Estimated by a model fitted to DFT

monoclinic ZrO2, As substituting for Zr directly beside Ge on the Zr sublattice by ML-HSE06 -> association energy for As_Zr(-1) + Ge_Zr(-2) → As_Zr–Ge_Zr(-3) 0.04 eV
Al2O3 (C2/m), Br on O moving with a neighbouring V_O carrying total charge +1, θ-phase by ML-estimated r2SCAN -> long-range migration barrier 4.22 eV
hafnon (HfSiO4), complex of a single Ag atom replacing Si and one B atom in place of a host Si atom at nearest-neighbour separation by ML-predicted HSE06 -> binding energy of the pair in charge state +1 1.13 eV
4H-SiC, B substituting for C and the Sr-on-C substitution on neighbouring sites by ML-HSE06 (remark: shallow levels aren't counted) -> transition level above valence band (-1/-2) 2.45 eV
garnet Y3Al5O12, interstitial S atoms with charge +2 by ML-estimated r2SCAN -> migration barrier 0.94 eV
In0.5Ga0.5As, with In and Ga in alternate (001) planes (the real alloy is mostly random), complex of substitutional silver on the indium sublattice and lutetium at an indium site by ML-predicted HSE06 -> charge-conserving binding energy for Ag_In(-1) + Lu_In(0) → Ag_In–Lu_In(-1) 0.02 eV
bixbyite In2O3, Re occupying one In site directly beside the F_O substitutional defect by estimated HSE06 -> binding energy (positive if they attract) (between neutral defects) -0.26 eV
InGaZnO4 (P2/m), nearest-neighbor pair of a Sr_In substitution and a Sc atom occupying an In site, an ordered alloy by ML-HSE06 -> binding energy of the neutral pair 0.18 eV
Sc2O3 (Ia-3), interstitial Pd diffusion, bixbyite, charge 0 by estimated r2SCAN -> rate-limiting migration barrier 0.8 eV
polar orthorhombic HfO2, S on O's site next to Ta on Hf's site by ML-predicted HSE06 -> binding energy associated with S_O(+2) + Ta_Hf(+1) → S_O–Ta_Hf(+3) -0.09 eV
β-Ga2O3 (C2/m), 1NN complex of one S atom in place of a host O atom with Sb occupying one Ga site by estimated HSE06 -> binding energy (positive if they attract) (between neutral defects) 0.2 eV
ZnS (F-43m), vacancy-mediated As diffusion, zinc-blende, on S's site, paired with a vacancy of S, charge +1 by surrogate r2SCAN -> energy barrier for diffusion (excluding formation) 1.79 eV